crystal & space group & case & theory & remark & trap level Et − Ev (-/0) [eV] \\
\hline
Li2 Ni1 P2 S6 & P312 & antisite sulfur on the phosphorus sublattice & ML-DFT-HSE06 & further charges may be stable & 1.7 \\
Ca6Al3InN8 & R-3m & N on Al's site & ML-DFT-HSE06 & further charges may be stable & 1.8 \\